Estimates for ideal, clean interfaces

orthorhombic ScSi(010)/antifluorite Mg$_{2}$Si(110) | ML-predicted r2SCAN+rVV10 (remark: this method failed a lab check: work of separation) | ideal work of separation (W$_{sep}$) 1.4 J/m²
hexagonal Be(0001)/tetragonal Sn(100) | ML-predicted r2SCAN+rVV10 | ideal work of separation (W$_{sep}$) 1.34 J/m²
rutile-structured SiO$_{2}$(100)/Rh(001) interface | ML-predicted r2SCAN+rVV10 (remark: this method failed a lab check: a work of adhesion's change between two substrates) | separation work 0.51 J/m²
I4/mmm TaNi2(001) on Pm-3m HfRu(110) | ML-predicted r2SCAN+rVV10 | ideal work of separation (W$_{sep}$) 4.59 J/m²
A15 Cr$_{3}$Si(100)/fcc Ni(100) | ML-predicted r2SCAN+rVV10 | ideal work of separation (W$_{sep}$) 4.77 J/m²
α-CdP$_{2}$(010)/ferroelectric orthorhombic HfO$_{2}$(100) | ML-predicted r2SCAN+rVV10 | ideal work of separation (W$_{sep}$) 0.66 J/m²
hexagonal Ta$_{2}$GaC(0001)/TiO$_{2}$(101) [P4$_{2}$/mnm] | ML-predicted r2SCAN+rVV10 (remark: this method failed a lab check: work of separation) | ideal work of separation (W$_{sep}$) 3.09 J/m²
P63/mmc Be(0001) on Fm-3m AgCl(100) | ML-predicted r2SCAN+rVV10 (remark: this method failed a lab check: work of separation) | ideal work of separation (W$_{sep}$) 1.12 J/m²
hexagonal Sr(0001)/A15 Nb$_{3}$Te(110) | ML-predicted r2SCAN+rVV10 | ideal work of separation (W$_{sep}$) 1.81 J/m²
delafossite PtCoO$_{2}$(11$\bar{2}$0)/trigonal Ag$_{2}$F(10$\bar{1}$0) | ML-predicted r2SCAN+rVV10 | ideal work of separation (W$_{sep}$) 1.64 J/m²
orthorhombic Pd$_{3}$Te$_{2}$(110)/rhombohedral Bi(01$\bar{1}$2) | ML-predicted r2SCAN+rVV10 | ideal work of separation (W$_{sep}$) 1.23 J/m²
orthorhombic LaYO$_{3}$(100)/orthorhombic SiSe$_{2}$(010) | ML-predicted r2SCAN+rVV10 | ideal work of separation (W$_{sep}$) 0.37 J/m²
monoclinic Ta$_{2}$Se$_{3}$(10$\bar{1}$)/trigonal CaZn$_{2}$As$_{2}$(0001) | ML-predicted r2SCAN+rVV10 (remark: this method failed a lab check: work of separation) | ideal work of separation (W$_{sep}$) 0.46 J/m²
body-centered tetragonal In(101)/cubic ScSe(100) | ML-predicted r2SCAN+rVV10 | ideal work of separation (W$_{sep}$) 0.87 J/m²
trigonal Te(10$\bar{1}$0)/tetragonal La$_{2}$O$_{2}$Te(103) | ML-predicted r2SCAN+rVV10 | ideal work of separation (W$_{sep}$) 0.49 J/m²
monoclinic ZrS$_{3}$(001)/orthorhombic ScAlO$_{3}$(001) | ML-predicted r2SCAN+rVV10 | ideal work of separation (W$_{sep}$) 0.4 J/m²
hexagonal NbAu$_{2}$(10$\bar{1}$0)/hexagonal Hf(0001) | ML-predicted r2SCAN+rVV10 | ideal work of separation (W$_{sep}$) 4.99 J/m²
fcc Au(111)/tetragonal KAgO(110) | ML-predicted r2SCAN+rVV10 (remark: this method failed a lab check: work of separation) | ideal work of separation (W$_{sep}$) 0.71 J/m²
TaN(10$\bar{1}$0) [P$\bar{6}$2m]/monoclinic TiO(001) | ML-predicted r2SCAN+rVV10 | ideal work of separation (W$_{sep}$) 3.55 J/m²
NiSi$_{2}$(111)/Cd(0001) interface | ML-predicted r2SCAN+rVV10 (remark: this method has passed no lab check, and failed one on pairs that react) | separation work 1.29 J/m²
cubic DyH$_{2}$(110)/M-LiTa$_{3}$O$_{8}$(110) | ML-predicted r2SCAN+rVV10 (remark: this method failed a lab check: work of separation) | ideal work of separation (W$_{sep}$) 1.71 J/m²
Im-3m Mo(110) on P63/mcm Ti5Si3(0001) | ML-predicted r2SCAN+rVV10 | ideal work of separation (W$_{sep}$) 4.32 J/m²
orthorhombic CuSbS$_{2}$(001)/tetragonal Sr$_{2}$ZnN$_{2}$(001) | ML-predicted r2SCAN+rVV10 | ideal work of separation (W$_{sep}$) 0.91 J/m²
PbO(001)/Mg(0001) interface | ML-predicted r2SCAN+rVV10 (remark: this method failed a lab check: a work of adhesion's change between two substrates) | separation work 0.32 J/m²
Li$_{3}$PO$_{4}$(110)/Re(0001) interface | ML-predicted r2SCAN+rVV10 (remark: this method failed a lab check: a work of adhesion's change between two substrates) | separation work 0.67 J/m²
CsCl-type SmRh(111)/cubic Nb$_{3}$Pt(111) | ML-predicted r2SCAN+rVV10 | ideal work of separation (W$_{sep}$) 4.05 J/m²
P42/nmc ZrO2(001) on Fm-3m PbSe(110) | ML-predicted r2SCAN+rVV10 | ideal work of separation (W$_{sep}$) 0.54 J/m²
Al3Sc(111) on SnO2(101) (rutile structure) | ML-predicted r2SCAN+rVV10 (remark: this method failed a lab check: a work of adhesion's change between two substrates) | separation work 3.71 J/m²
SiC(110) [F$\bar{4}$3m]/tetragonal CuGaTe$_{2}$(110) | ML-predicted r2SCAN+rVV10 | ideal work of separation (W$_{sep}$) 1.49 J/m²
tetragonal LaOCl(001)/orthorhombic PdP$_{2}$O$_{6}$(010) | ML-predicted r2SCAN+rVV10 | ideal work of separation (W$_{sep}$) 0.31 J/m²
P63/mmc Ti2GaN(0001) on Pm-3m VIr3(111) | ML-predicted r2SCAN+rVV10 | ideal work of separation (W$_{sep}$) 5.8 J/m²
Pnma CaSnO3(001) on I-42d CuInSe2(110) | ML-predicted r2SCAN+rVV10 | ideal work of separation (W$_{sep}$) 1.17 J/m²